crystal, symmetry, theory, direction-averaged surface stress (tensile positive) [N/m]
BaLaCuSe3(001) surface, "Cmcm, #63", ML-r2SCAN+rVV10, -0.02